Estimates, from a fitted model

Columns: ML-estimated isotropic shear modulus [gigapascals]; ML-estimated T_m [kelvin]; ML-estimated bulk modulus [GPa]; ML-estimated mean atomic volume [Å³]; ML-estimated coefficient of linear thermal expansion [ppm/K]
Ti0.9Au0.1C0.97 (Fm-3m): 172, 2811, 245, 10.5, 9
TlH₃O₃: 17.8, 625, 43.9, 9.9, 20
Ti₃Al₁.₁C₁.₇₂₈B₀.₀₇₂: 122, 2308, 157, 13.1, 9
intermetallic Pt₀.₈Mn₆.₃₂Mo₀.₇₉₂Fe₀.₀₈₈: 80, 1587, 136, 13.4, 15
TiSn: 52, 1579, 101, 20, 12
Cu3Al2Si3O12: 88, 1720, 165, 9.6, 5.7
Ge0.04Al0.96: 31.7, 886, 77, 16.8, 21
MgTiF₆ (magnesium titanium fluoride): 40.0, 1194, 41.0, 13.9, 4.2
Be₂SnO₄ (beryllium tin oxide): 103, 1988, 194, 9.4, 6.2
intermetallic Cr₀.₃Fe₀.₇: 93, 1579, 172, 11.7, 12
Ta₃Ge (tantalum germanide) (No. 221): 80, 2432, 198, 17.1, 6.5
intermetallic Cu₃Sn₄: 32.4, 707, 79, 19.7, 17
Mg2C (Fm-3m): 89, 1836, 98, 13.5, 11
Ti₂CSe: 108, 2540, 172, 13.4, 10
Al0.72Tl0.08Co6.32W0.88: 95, 1509, 206, 11.7, 11
Sn₀.₅Pb₀.₅Br₂ (tin lead bromide): 7.7, 563, 22.1, 31, 29
intermetallic ReAu₂: 73, 1706, 214, 16.1, 10
TiC₀.₅₈₂Si₀.₃₈₈: 136, 2439, 182, 12.3, 9
K₀.₂Cs₀.₈Ag₅Te₃ (potassium cesium silver telluride): 10.9, 1038, 32.7, 27, 27
NbC0.261N0.609: 177, 2812, 305, 11.0, 6.9
Ti₃Al₂(GeO₄)₃: 64, 1405, 112, 11.5, 8
KYbO₂ (potassium ytterbium oxide) (No. 166): 49.3, 2077, 91, 15.3, 14
YbNiC2: 80, 1697, 147, 11.9, 10
Lu₂ZrCdSb₂ (lutetium zirconium cadmium antimonide): 45.2, 1868, 77, 24, 11